Approximate values from a learned model for materials that may not exist:

α-In2Se3 monolayer (tetrahedral In down) supported on VN(100) was studied in ML-r2SCAN+rVV10, where its rigid work of separation equals 0.42 J/m^2.